ML estimates for real and hypothetical materials (not first-principles results).

Within ML-r2SCAN, Ti₃SiC₂ on a CdZnTe₂(110) substrate is found to have an interface energy of -0.53 J/m². ZrPt₃ on a Ga₂AsSb(001) substrate was studied in ML-r2SCAN, where its interface energy equals 0.77 J/m². Within ML-r2SCAN, SrSi on InAlP2(001) is found to have an interface energy of -0.59 J/m². Within ML-r2SCAN, Er₃Si₅ on a Ga₂AsP(001) substrate is found to have an interface energy of -0.06 J/m². Within ML-r2SCAN, MgPd on a GaSb(110) substrate is found to have an interface energy of 0.44 J/m². Within ML-r2SCAN, VIr on a CdZnTe₂(110) substrate is found to have an interface energy of 1.43 J/m². NbO on a diamond(001) substrate was studied in ML-r2SCAN, where its interface energy equals 2.84 J/m². V5Si3 on ZnTe(001) was studied in ML-r2SCAN, where its interface energy equals 1.69 J/m². NbIr on an In₂AsP(110) substrate was studied in ML-r2SCAN, where its interface energy equals 0.79 J/m². ZrNi₃ on a SiGe(110) substrate was studied in ML-r2SCAN, where its interface energy equals 0.40 J/m². Ni₂In₃ on an InGaAs₂(001) substrate was studied in ML-r2SCAN, where its interface energy equals 0.86 J/m². Y₂C on a Si(111) substrate, with S segregation was studied in ML-r2SCAN, where its interface energy equals -1.33 J/m². LaH2 on InAlAs2(001) was studied in ML-r2SCAN, where its interface energy equals -0.86 J/m². ZrNi₂Si₂ on a Ga₂AsSb(001) substrate was studied in ML-r2SCAN, where its interface energy equals 1.00 J/m². Hf₃Rh₅ on a 3C-SiC(110) substrate was studied in ML-r2SCAN, where its interface energy equals 1.84 J/m². Within ML-r2SCAN, RhO2 on 6H-SiC(0001) is found to have an interface energy of -4.77 J/m². Within ML-r2SCAN, Sm on SiGe(110) is found to have an interface energy of -2.27 J/m². Ni₂Ge on a 4H-SiC(0001̄) substrate was studied in ML-r2SCAN, where its interface energy equals 1.42 J/m². HfB₂ on a BeTe(001) substrate was studied in ML-r2SCAN, where its interface energy equals 1.93 J/m². ScRe₂ on an AlGaSb₂(001) substrate was studied in ML-r2SCAN, where its interface energy equals 0.54 J/m². Within ML-r2SCAN, VPt₃ on a GaAs(110) substrate is found to have an interface energy of 0.57 J/m². Within ML-r2SCAN, Ta₂AlC on a SiGe(110) substrate is found to have an interface energy of 0.65 J/m². Lu on O-terminated diamond(111) was studied in ML-r2SCAN, where its interface energy equals -7.06 J/m². Within ML-r2SCAN, ZrVSi on a GaN(0001) substrate is found to have an interface energy of 0.49 J/m².